compound	space group	theory	predicted energy gap [eV]
Na2Sc2ZrSe6 (sodium scandium zirconium selenide)	C2/m	ML-HSE06	1.8
BaCr2O6 (barium chromium oxide)	C2/m	ML-GW (G0W0 from r²SCAN)	2.3